Properties predicted by machine learning for known or invented materials.

monoclinic AuTa(PO4)2 (C2/m, monoclinic) was studied in ML-HSE06, where its predicted band gap with SOC equals 3.22 eV.

Within ML-r²SCAN, K2ZrTe2S (C2/c) is found to have a r2SCAN band gap without spin-orbit coupling of 1.17 eV.